These calculated values have been blurred a little, so none is exact

[approximate HSE06] ferroelectric orthorhombic HfO2, N on O's site next to Y on Hf's site: binding energy (Fermi level at the conduction band's bottom) = -0.58 eV